Machine-learning estimates, not calculations

NaTmS2 (10-14) (R-3m) with a ScPt (110) (Pm-3m) overlayer by surrogate r²SCAN+rVV10 (remark: this method failed a lab check: work of separation) → work of interfacial separation 1.26 J/m2